Machine-learning estimates, not calculations

When Al on Hf's site next to Sr on Hf's site in monoclinic HfO2 is calculated with ML-predicted HSE06 (remark: shallow levels aren't counted), the 0/-1 thermodynamic level (from VBM) is 0.8 eV.